# Machine-learning estimates (not first-principles results)

1. InGaAs (In fraction 0.6875)/GaAsP (P fraction 0.0625) heterostructure on a (110) InP substrate: ML-HSE06 + SOC (remark: this method failed a lab check) electron barrier from the first layer into the second 0.09 eV
2. YCuZnSiTe$_{4}$ [I$\bar{4}$], Zn antisite on the Cu site: ML-hybrid DFT (HSE06) (remark: further charges may be stable) transition level above valence band (+1/0) 1.05 eV